Estimates for ideal, clean interfaces

Crystal, Method, Interfacial work of separation [J/m²]
CaO(100)/KZnF₃(110) junction, surrogate r2SCAN+rVV10, 0.84